Estimated by a model fitted to DFT

| crystal | symmetry | system | method | result |
|---|---|---|---|---|
| Cu2O | - | interstitially diffusing Ga with charge +3, cuprite | ML-estimated r2SCAN | rate-limiting migration barrier 0.55 eV |
| TaC | Fm-3m | Ag_Ta with a neighbouring V_Ta, rock-salt | ML-estimated r2SCAN | migration energy 4.37 eV |
| ZrO2 | - | interstitially diffusing Na with charge +1, tetragonal | ML-HSE06 | energy barrier for diffusion (excluding formation) 1.95 eV |
| AlN | P63mc | diffusing Te interstitials [+2], wurtzite | ML-r2SCAN | energy barrier for diffusion (excluding formation) 1.48 eV |
| GaSb | - | interstitial Pd, q = +2, zinc-blende | surrogate HSE06 | migration energy 0.75 eV |
| zinc-blende AlAs | - | interstitially diffusing Sr [+2] | surrogate r2SCAN | migration barrier 1.5 eV |
| Si3N4 | - | Pt on interstitial sites in the +2 charge state, β-phase | ML-predicted r2SCAN | migration barrier 0.7 eV |
| Al2O3 | C2/m | -1 state of interstitially diffusing Ga, θ-phase | ML-r2SCAN | diffusion barrier 0.42 eV |
| InP | - | interstitially diffusing Ge in charge state -2, zinc-blende | ML-r2SCAN | migration energy 1.06 eV |
| Pt | Fm-3m | migration of interstitial He, fcc | ML-r2SCAN | activation energy for migration 0.46 eV |
| HfSiO4 | I41/amd | As substituting O and migrating via a O vacancy, q = -1, zircon-type | estimated HSE06 | migration barrier 3.95 eV |
| SiC | - | Zn in interstitial configuration [+1], 4H | surrogate r2SCAN | migration barrier 1.16 eV |
| WSe2 | P63/mmc | +3 state of Cr interstitial, bulk 2H | estimated HSE06 | energy barrier for diffusion (excluding formation) 1.32 eV |
| HfO2 | - | As_int [0], polar orthorhombic | ML-predicted HSE06 | diffusion barrier 1.18 eV |
| GeO2 | - | Pt interstitial in charge state 0, rutile | ML-predicted r2SCAN | diffusion barrier 0.79 eV |
| In2O3 | Ia-3 | I migration by the interstitial mechanism, bixbyite, charge +3 | ML-r2SCAN | activation energy for migration 1.53 eV |